We used a machine-learned model to estimate what the named method would give for every value below; these are not calculations or measurements. Some random noise has been added.

Entry for one O atom in place of a host S atom immediately neighbouring an adsorbed Cr atom in single-layer WS$_{2}$: ML-predicted HSE06 defect binding energy (pair and separate parts all uncharged, positive means bound) = about 1.6 eV.
Here the relaxed separation energy per unit area for a layer of Ag (001) on a substrate of MoO$_{2}$ (100) (tugarinovite structure) with N at 3.7 atoms per nm² sandwiched between them (remark: this method has passed no lab check, and failed one on pairs that react) is given by ML-predicted r2SCAN+rVV10 as about 1.18 J/m².
As for Mo$_{2}$C (111) (ζ-Fe2N structure) coated with RuAl (110), with 11.6 atoms of C per square nanometre at the boundary (remark: not checked against measurements), the relaxed work of separation (impurity left on the energetically preferred surface) with ML-predicted r2SCAN comes out at 3.07 J/m².
The ML-predicted HSE06 number for the interstitial-to-cluster binding energy of a single Zn2V defect in α-Ge after capturing one Cr atom in an interstitial position (remark: all defects neutral) is about 2.0 eV.
Density functional theory with ML-predicted r2SCAN+rVV10 puts the relaxed separation work (lower of the values for leaving the impurity on the film or on the substrate) for an overlayer of RuAl (110) on Hf-terminated SrHfO$_{3}$ (101) (orthorhombic perovskite structure) with Cr at a coverage of 0.60 ML at the buried interface (remark: this method failed a lab check: a work of adhesion's change between two substrates) at about 2.08 J/m².
We consider the Cu (001)/MoSi$_{2}$ (001) (molybdenum disilicide structure) interface with 0.75 ML of B (remark: this method has passed no lab check, and failed one on pairs that react), for which the ML-predicted r2SCAN+rVV10 work of separation (relaxed, with the impurity staying on whichever surface gives the lower energy) is about 3.3 J/m².
The entry for Ti-terminated Ti$_{2}$SC (0001) (211 MAX structure) covered first with a sheet density of 9.4e14 S atoms per cm² and then with Ag (001) (remark: this method has passed no lab check, and failed one on pairs that react) records the ML-predicted r2SCAN+rVV10 interfacial work of separation (both surfaces relaxed, impurity retained by the one that binds it more strongly) as about 1.2 J/m².
Q: What is the ML-predicted r2SCAN dopant segregation energy (best interface site relative to the semiconductor interior, negative if the interface is preferred) for substitutional S on the Si site at the plane of contact between PdAs$_{2}$ and Si (001) (remark: an idealized interface)? A: -2.3 eV.
Entry for In substituting for Si at the junction of Cr$_{3}$Si and Si (001) (remark: an idealized interface): ML-predicted r2SCAN solute segregation energy (energy with the dopant at its preferred interface site less that with it in the semiconductor) = -1.53 eV.
The ML-predicted HSE06 E_b (neutral defects, positive = bound) for Ag_{Al}-Au_{Al} in AlAs is about 0.3 eV.
